Predictions of a model fitted to DFT for known or invented materials (not calculations):

When tetragonal KCaSc2Ag2Br2F9 [No. 139] is calculated with ML-r2SCAN+rVV10, the predicted band gap is 3.27 eV.